bilayer HfTeS₄
functional: ML-r2SCAN+rVV10
remark: this method failed a lab check
interfacial work of separation: 0.26 J m⁻²

bilayer HgCl₂
functional: ML-r2SCAN+rVV10
remark: this method failed a lab check
interfacial work of separation: 0.27 J m⁻²

bilayer MnI₂
functional: ML-r2SCAN+rVV10
remark: this method failed a lab check
interfacial work of separation: 0.20 J m⁻²

bilayer VRuSe₄
functional: ML-r2SCAN+rVV10
remark: this method failed a lab check
interfacial work of separation: 0.38 J m⁻²

bilayer Nb2PdTe6
functional: ML-r2SCAN+rVV10
remark: this method failed a lab check
interfacial work of separation: 0.36 J m⁻²

bilayer Cd₂As₄S₃Cl₂
functional: ML-r2SCAN+rVV10
remark: this method failed a lab check
interfacial work of separation: 0.33 J m⁻²

bilayer VCrSe5
functional: ML-r2SCAN+rVV10
remark: this method failed a lab check
interfacial work of separation: 0.42 J m⁻²

bilayer ZnI₂
functional: ML-r2SCAN+rVV10
remark: this method failed a lab check
interfacial work of separation: 0.19 J m⁻²